Predictions of a model fitted to DFT for possibly hypothetical materials (not first-principles results)

In₃Ce(CO₃)₃ in Ama2; ML-r²SCAN; effective mass of holes: 19 m_0
KAuGa₂Se₄ in I-4; ML-r2SCAN+rVV10; effective mass of holes: 0.6 m_0